Machine-learning estimates, not calculations

A complex of Ca substituting for Si and a Ge_Si substitution in alpha-quartz SiO2 [P3221] was studied in estimated HSE06 (remark: shallow levels aren't counted), where its ε(-1/-2) above the valence band maximum equals 3.2 eV.
Within surrogate HSE06, a Ba_Ga substitution beside a silver atom occupying a gallium site in wurtzite GaN [P63mc] (remark: shallow levels aren't counted) is found to have a thermodynamic 0/-1 level above the valence band of 1.1 eV.
Within estimated HSE06, Ag on the Zn sublattice in the first coordination shell of the Sr-on-Ga substitution in InGaZnO4 [P2/m] (an ordered alloy) (remark: shallow levels aren't counted) is found to have a ε(+1/0) referenced to the valence band edge of 0.43 eV.
Within estimated HSE06, the 1NN complex of Pd at a site normally held by Si with N at an interstitial site in silicon (remark: shallow levels aren't counted) is found to have a transition level above valence band (0/-1) of 0.75 eV.
Within surrogate HSE06, the Co_Si-Ge_Si pair in 4H-SiC (remark: shallow levels aren't counted) is found to have a -1/-2 thermodynamic level (from VBM) of 2.03 eV.
A complex of an In_O substitution and Sn in place of one In atom in bixbyite In2O3 [Ia-3] was studied in ML-predicted HSE06 (remark: shallow levels aren't counted), where its +6/+4 level, VBM-referenced equals 0.82 eV.
The nearest-neighbour pair of the Ga_W substitutional defect and substitutional P on the W site in 2H-WSe2 was studied in ML-estimated HSE06 (remark: shallow levels aren't counted), where its -1/-2 level, VBM-referenced equals 0.68 eV.
Within ML-HSE06, O at an interstitial site and one Cl atom in an interstitial position on neighbouring sites in diamond (remark: shallow levels aren't counted) is found to have a (0/-1) level measured from the valence band maximum of 3.02 eV.
Within ML-estimated HSE06, Al on Ce's site next to interstitial H in ceria (CeO2) (remark: shallow levels aren't counted) is found to have a thermodynamic charge transition level (0/-1) from the valence band of 3.47 eV.
The nearest-neighbour pair of the As-on-N substitution and Y occupying one Al site in wurtzite AlN was studied in estimated HSE06 (remark: shallow levels aren't counted), where its +1/0 ionization level above the VBM equals 1.59 eV.
Within ML-predicted HSE06, the 1NN complex of W at a site normally held by Y with the Nb_Y substitutional defect in cubic Y2O3 (remark: shallow levels aren't counted) is found to have a ε(+4/+3) referenced to the valence band edge of 2.42 eV.
Within ML-HSE06, the Ga_O-Mo_Ti pair in anatase TiO2 [I41/amd] (remark: shallow levels aren't counted) is found to have a transition level above valence band (+2/+1) of 2.63 eV.
A V_O vacancy paired with a N atom at an interstitial site in baddeleyite-type HfO2 was studied in ML-HSE06 (remark: shallow levels aren't counted), where its thermodynamic +5/+4 level above the valence band equals 0.64 eV.
Interstitial H adjacent to Sn on the Zr sublattice in monoclinic ZrO2 [P21/c] was studied in ML-predicted HSE06 (remark: shallow levels aren't counted), where its ε(-1/-3) referenced to the valence band edge equals 4.51 eV.
Within surrogate HSE06, the Be_Si-V_N complex in Si2N2O [Cmc21] (remark: shallow levels aren't counted) is found to have a thermodynamic +2/+1 level above the valence band of 0.27 eV.
Within ML-HSE06, the nearest-neighbour pair of P at a site normally held by O and Se substituting for O in alpha-Al2O3 [R-3c] (remark: shallow levels aren't counted) is found to have a +3/+2 thermodynamic level (from VBM) of 2.1 eV.
Within estimated HSE06, one Si atom in place of a host Be atom paired with the Sr_Be substitutional defect at nearest-neighbour distance in bromellite (BeO) (remark: shallow levels aren't counted) is found to have a ε(0/-2) − E_V of 8.17 eV.
Al on Hf's site next to interstitial C in HfSiO4 [I41/amd] was studied in ML-predicted HSE06 (remark: shallow levels aren't counted), where its 0/-1 thermodynamic level (from VBM) equals 4.32 eV.
Ni at an interstitial site immediately neighbouring P at a site normally held by O in wurtzite ZnO [P63mc] was studied in estimated HSE06 (remark: shallow levels aren't counted), where its (+3/+2) level measured from the valence band maximum equals 0.25 eV.
An In_La substitution paired with the Al vacancy in rhombohedral LaAlO3 [R-3c] was studied in estimated HSE06 (remark: shallow levels aren't counted), where its ε(+1/0) referenced to the valence band edge equals 0.75 eV.
The La_Mg-Fe_i pair in rock-salt MgO was studied in surrogate HSE06 (remark: shallow levels aren't counted), where its E(0/-1) − E_VBM equals 6.51 eV.
Within ML-predicted HSE06, S occupying one Sb site with Ga occupying one Sb site as its nearest neighbour in zinc-blende GaSb (remark: shallow levels aren't counted) is found to have a ε(0/-1) above the valence band maximum of 0.08 eV.
A nearest-neighbor pair of an extra, interstitial La atom and the O vacancy in hexagonal La2O3 was studied in ML-estimated HSE06 (remark: shallow levels aren't counted), where its thermodynamic 0/-1 level above the valence band equals 4.78 eV.
The Be_Sn-Re_Sn pair in tetragonal rutile SnO2 was studied in estimated HSE06 (remark: shallow levels aren't counted), where its transition level above valence band (+2/+1) equals 0.34 eV.
The first-neighbour pair formed by the H_i defect and a single Mn interstitial in cuprite (Cu2O) was studied in estimated HSE06 (remark: shallow levels aren't counted), where its (+1/0) level measured from the valence band maximum equals 1.47 eV.
Ag on Ge's site next to interstitial Ni in germanium was studied in ML-estimated HSE06 (remark: shallow levels aren't counted), where its 0/-1 level relative to the VBM equals 0.22 eV.
A Mo_Ga substitution next to interstitial Mn in β-Ga2O3 was studied in surrogate HSE06 (remark: shallow levels aren't counted), where its transition level above valence band (+5/+4) equals 0.75 eV.
Within ML-HSE06, a single Re atom replacing Mo and a single Ti atom replacing Mo side by side in 2H-MoS2 [P63/mmc] (remark: shallow levels aren't counted) is found to have a location of ε(0/-1) above the valence band edge of 0.21 eV.
Within ML-HSE06, the Zr_In-Mn_i pair in zinc-blende InP (remark: shallow levels aren't counted) is found to have a +3/+2 thermodynamic level (from VBM) of 0.13 eV.
The In_Zr-P_Zr pair in Hf0.5Zr0.5O2 in hafnia's polar orthorhombic form, with Hf and Zr in alternate (001) planes was studied in ML-HSE06 (remark: shallow levels aren't counted), where its -4/-5 ionization level above the VBM equals 5.55 eV.
The Al_Sc-P_Sc complex in bixbyite Sc2O3 was studied in ML-estimated HSE06 (remark: shallow levels aren't counted), where its +2/0 charge-state transition energy above the VBM equals 3.93 eV.
Within ML-HSE06, the 1NN complex of a single F interstitial with one S atom in place of a host Si atom in SiGe, ordered as zinc blende (the real alloy is random) (remark: shallow levels aren't counted) is found to have a 0/-1 thermodynamic level (from VBM) of 0.89 eV.